# Values estimated by a neural network for possibly hypothetical materials (not simulated directly)

formula, space group, theory, remark, estimated band gap [eV]
cubic Cl6 Cs2 K1 Tb1, "Fm-3m, #225", ML-r²SCAN+rVV10, 4f levels left out, 5.8